Machine-learning estimates, not calculations

With estimated HSE06, we obtain for Na on interstitial sites in charge state +1 in MgO (rock-salt) an energy barrier for diffusion (excluding formation) of 1.16 eV. With ML-predicted HSE06, we obtain for In on Ga's site next to Mo on Ga's site in wurtzite GaN in P63mc a binding energy (positive if they attract) (In_Ga(0) + Mo_Ga(+2) → In_Ga–Mo_Ga(+2)) of 0.04 eV. With surrogate HSE06, we obtain for the V_Ge-C_i pair in rutile GeO2 in P42/mnm (remark: shallow levels aren't counted) a CBM-referenced depth of ε(+3/+2) of 3.26 eV. With ML-HSE06, we obtain for C replacing an O atom paired with a Si vacancy in α-quartz SiO2 (remark: shallow levels aren't counted) a +2/+1 level, VBM-referenced of 3.52 eV. Calculations on Nb at a site normally held by Hf paired with a single Mo atom replacing Hf at nearest-neighbour distance in m-HfO2 with ML-estimated HSE06 (remark: shallow levels aren't counted) yield a +1/0 level, VBM-referenced of 3.73 eV. Calculations on vacancy-mediated Se_N (V_N partner) with charge +2 in Si2N2O in Cmc21 (orthorhombic) with ML-estimated r2SCAN yield a migration enthalpy of 4.39 eV. Calculations on Te substituting for Ge in the first coordination shell of a single Bi atom replacing Ge in diamond-cubic Ge with ML-HSE06 yield a binding energy (Fermi level at the conduction band's bottom) of 0.33 eV. With ML-estimated HSE06, we obtain for Fe at a site normally held by Ti next to the Cu-on-Ti substitution in anatase TiO2 (remark: shallow levels aren't counted) an energy of the +1/0 transition below the conduction band bottom of 2.66 eV. Calculations on the Cd_C-Mg_Si complex in 4H-SiC with ML-predicted HSE06 yield a charge-neutral pair binding energy of 2.63 eV. Calculations on Mo replacing a Hf atom paired with substitutional N on the O sublattice in hafnon, HfSiO4 with ML-HSE06 (remark: shallow levels aren't counted) yield a transition level for -2/-3 relative to the VBM of 6.76 eV. Calculations on S substituting for O beside Hf replacing a La atom in hexagonal La2O3 with estimated HSE06 yield a binding energy (positive if they attract) (Hf_La(+1) + S_O(+4) → Hf_La–S_O(+5)) of 0.54 eV. With surrogate HSE06, we obtain for the Zn interstitial with an interstitial Zn atom as its nearest neighbour in wurtzite ZnO a binding energy at E_F = the conduction band's bottom of -0.53 eV. With ML-HSE06, we obtain for the nearest-neighbour configuration of As at a site normally held by N and As on the N sublattice in wurtzite AlN a binding energy of the pair in charge state +1 of 0.76 eV. Calculations on a vanadium interstitial defect paired with a missing oxygen atom in bixbyite In2O3 in Ia-3, No. 206 with ML-predicted HSE06 yield a pair binding energy for v_{O} (q = +2) + vanadium_{i} (q = +1) -> (v_{O}–vanadium_{i}) (q = +3) (isolated defects minus complex) of -0.23 eV. With ML-HSE06, we obtain for Br(i) with charge -1 in zinc-blende AlAs a hopping barrier for long-range diffusion of 1.29 eV. Calculations on C(O) diffusing via V(O) with charge +2 in Al2O3 in C2/m (θ-phase) with ML-r2SCAN yield a migration barrier of 2.83 eV. With ML-HSE06, we obtain for C on the N sublattice paired with Be at an interstitial site at nearest-neighbour distance in beta-Si3N4 in P63/m (remark: shallow levels aren't counted) a transition level for +1/-1 relative to the VBM of 4.4 eV. With ML-estimated r2SCAN, we obtain for Ru_i, q = +3 in BeO in P63mc (wurtzite) a long-range migration barrier of 2.44 eV. Calculations on the La-on-Si substitution with Ge on the Si sublattice as its nearest neighbour in diamond cubic Si with estimated HSE06 yield a neutral-state association energy of 0.19 eV. With estimated HSE06, we obtain for a single Co interstitial as a nearest neighbour of the Nb_Zr substitutional defect in monoclinic ZrO2 (remark: shallow levels aren't counted) a ε(+3/+2) above the valence band maximum of 2.41 eV. Calculations on the W interstitial, q = +1 in Ga2O3 in C2/m (β-phase) with surrogate r2SCAN yield a rate-limiting migration barrier of 0.81 eV. Calculations on Cl on S's site next to W on Mo's site in 2H-MoS2 in P63/mmc with surrogate HSE06 yield a binding energy associated with Cl_S(0) + W_Mo(0) → Cl_S–W_Mo(0) of 0.06 eV. With surrogate HSE06, we obtain for a missing zirconium atom beside rhenium in place of one hafnium atom in HfZrO4 in Pc (an ordered alloy) (remark: shallow levels aren't counted) a location of ε(-6/-7) above the valence band edge of 5.47 eV. With surrogate HSE06, we obtain for Y at a site normally held by La adjacent to Sc substituting for La in rhombohedral LaAlO3 in R-3c a reaction energy gain for Sc_La(+1) + Y_La(0) → Sc_La–Y_La(+1) of 0.04 eV.